LaPd3Al2 (space group P6/mmm); ML-r²SCAN; (ρλ)_max (worst transport axis): 25 ×10⁻¹⁶ Ω m²
La2AlB10 (space group Immm); ML-r²SCAN; (ρλ)_max (worst transport axis): 37 ×10⁻¹⁶ Ω m²
MgGa2Pb (space group P4/mmm); ML-r²SCAN; (ρλ)_max (worst transport axis): 9 ×10⁻¹⁶ Ω m²
Ir3Al4 (space group R-3m); ML-r²SCAN; (ρλ)_max (worst transport axis): 20 ×10⁻¹⁶ Ω m²
BiGeSe3 (space group P2_1/m); ML-r2SCAN+rVV10; (ρλ)_max (worst transport axis): 101 ×10⁻¹⁶ Ω m²
Zr6Cr4Te4PdC5 (space group Pmm2); ML-r²SCAN; (ρλ)_max (worst transport axis): 235 ×10⁻¹⁶ Ω m²
CuRuO4 (space group Cmmm); ML-r²SCAN; (ρλ)_max (worst transport axis): 44 ×10⁻¹⁶ Ω m²
BaAu3S3 (space group P63/m); ML-r2SCAN+rVV10; (ρλ)_max (worst transport axis): 152 ×10⁻¹⁶ Ω m²
LaYIr2Ge4 (space group Immm); ML-r²SCAN; (ρλ)_max (worst transport axis): 59 ×10⁻¹⁶ Ω m²
Ca6Ga2Co (space group Immm); ML-r²SCAN; (ρλ)_max (worst transport axis): 63 ×10⁻¹⁶ Ω m²
MgCu9In2 (space group R-3m); ML-r²SCAN; (ρλ)_max (worst transport axis): 11 ×10⁻¹⁶ Ω m²
Gd2ZnGe2 (space group P4/mbm); ML-r²SCAN; (ρλ)_max (worst transport axis): 42 ×10⁻¹⁶ Ω m²
CeY18Sb4Pt6 (space group P4/mbm); ML-r2SCAN+rVV10; (ρλ)_max (worst transport axis): 62 ×10⁻¹⁶ Ω m²
HfPtZnGa2 (space group P4/nmm); ML-r²SCAN; (ρλ)_max (worst transport axis): 21 ×10⁻¹⁶ Ω m²
Pd8GaAs2 (space group C2/m); ML-r²SCAN; (ρλ)_max (worst transport axis): 21 ×10⁻¹⁶ Ω m²
Ti5Mo4Ru (space group P4/mmm); ML-r²SCAN; (ρλ)_max (worst transport axis): 11 ×10⁻¹⁶ Ω m²
HfPdGa (space group P-6m2); ML-r²SCAN; (ρλ)_max (worst transport axis): 18 ×10⁻¹⁶ Ω m²
Y2Al7Au7 (space group P-62m); ML-r²SCAN; (ρλ)_max (worst transport axis): 31 ×10⁻¹⁶ Ω m²
Sr2Ge2Si (space group I4_122); ML-r²SCAN; (ρλ)_max (worst transport axis): 93 ×10⁻¹⁶ Ω m²
RhPd4Sn (space group Pmmm); ML-r²SCAN; (ρλ)_max (worst transport axis): 17 ×10⁻¹⁶ Ω m²
AlZrIr (space group P-62m); ML-r²SCAN; (ρλ)_max (worst transport axis): 27 ×10⁻¹⁶ Ω m²
LaScMg2Ni8 (space group R3m); ML-r²SCAN; (ρλ)_max (worst transport axis): 19 ×10⁻¹⁶ Ω m²
Ta9InFe3B10 (space group Pm); ML-r²SCAN; (ρλ)_max (worst transport axis): 54 ×10⁻¹⁶ Ω m²
Er5Ru2Se2 (space group Cmcm); ML-r²SCAN; (ρλ)_max (worst transport axis): 68 ×10⁻¹⁶ Ω m²
Sr4InBi8 (space group Pmm2); ML-r2SCAN+rVV10; (ρλ)_max (worst transport axis): 85 ×10⁻¹⁶ Ω m²
Ti3GeN (space group Fmmm); ML-r²SCAN; (ρλ)_max (worst transport axis): 28 ×10⁻¹⁶ Ω m²
Sc4Al3Si (space group Pmm2); ML-r²SCAN; (ρλ)_max (worst transport axis): 30 ×10⁻¹⁶ Ω m²
Cu2Ni5Ge3 (space group Cmc2_1); ML-r²SCAN; (ρλ)_max (worst transport axis): 26 ×10⁻¹⁶ Ω m²
Zr6PdSb2 (space group P-3); ML-r²SCAN; (ρλ)_max (worst transport axis): 43 ×10⁻¹⁶ Ω m²
La4Sb3Te6PdS4 (space group P-4m2); ML-r2SCAN+rVV10; (ρλ)_max (worst transport axis): 549 ×10⁻¹⁶ Ω m²
MgSn2Sb2As2Pd9 (space group P4mm); ML-r²SCAN; (ρλ)_max (worst transport axis): 39 ×10⁻¹⁶ Ω m²
RuNi2ZnO (space group P4/mmm); ML-r²SCAN; (ρλ)_max (worst transport axis): 20 ×10⁻¹⁶ Ω m²